hexagonal NbN(10$\bar{1}$0) contact to LaCuOSe(101) by ML-r²SCAN+rVV10 with HSE06 band edges (remark: this method failed a lab check) => electron barrier 2.18 eV
Pnnm CuSe2(010) on P-4m2 InGaSb2(001) [zincblende (100)] by ML-r²SCAN+rVV10 with HSE06 band edges (remark: this method failed a lab check) => electron barrier 0.33 eV